Crystal & Space group & Theory & Result \\
\hline
monoclinic SrTa$_6$O$_{16}$ & Cm & ML-DFT (r2SCAN) & effective mass (holes) 3.9 mₑ \\
HgSnTeO6 & P-31c & ML-DFT (r2SCAN) & effective mass (holes) 1.94 mₑ \\
monoclinic Rb$_4$NbAgB$_2$Sb$_2$O$_{11}$ & P2 & ML-DFT (r2SCAN) & effective mass (holes) 3.14 mₑ \\
tetragonal Na$_3$VO$_4$ & I$\bar{4}$2m & ML-r2SCAN, without spin-orbit coupling, averaged at 300 K, over all directions & avg. m$_h$* 8.3 mₑ \\
cubic SrPdF$_6$ & Fm$\bar{3}$m & ML-r2SCAN+U & effective mass (holes) 6.2 mₑ \\
triclinic PbMgGaF$_6$ & P1 & ML-DFT (r2SCAN) & effective mass (holes) 4.6 mₑ \\
C11H14BCoF4 & Cc & ML-r2SCAN+rVV10 & effective mass (holes) 18.6 mₑ \\
orthorhombic RbKAg$_2$Cl$_4$ & I222 & ML-r2SCAN+rVV10 & effective mass (holes) 0.79 mₑ \\
orthorhombic MgSnS$_2$ & Pmc2$_1$ & ML-r2SCAN+rVV10 & effective mass (holes) 0.48 mₑ \\
Cs3Sr2F7 & I4/mmm & ML-DFT (r2SCAN) & effective mass (holes) 8.2 mₑ \\
triclinic Ca$_3$Mg$_3$Te$_2$O$_{12}$ & P1 & ML-r2SCAN+rVV10 & effective mass (holes) 8.7 mₑ \\
Cs5Al2AuF16 & Pmn21 & ML-DFT (r2SCAN) & effective mass (holes) 24.3 mₑ \\
tetragonal NaBa$_2$AgO$_4$ & P4/mmm & ML-DFT (r2SCAN) & effective mass (holes) 1.81 mₑ \\
K2BaHg2Se4 & C2/m & ML-r2SCAN+rVV10 & effective mass (holes) 0.96 mₑ \\
GdGe39PSe8S31 & P1 & ML-r2SCAN+rVV10 & effective mass (holes) 1.13 mₑ \\
orthorhombic Zn$_5$Ga$_3$Al$_2$As$_5$S$_5$ & Pmm2 & ML-DFT (r2SCAN) & effective mass (holes) 0.35 mₑ \\